Task: estimate the ML-r2SCAN meta-GGA result for rhombohedral Sb4NbGeB2 in R-3m.
Answer: solar absorptance of an opaque sample 46.2 %